Output of a DFT surrogate:

| Compound | Symmetry | Method | Hole effective mass in the ab plane [m0] |
|---|---|---|---|
| Ag3B5O9 | R3 | ML-r2SCAN | 11.0 |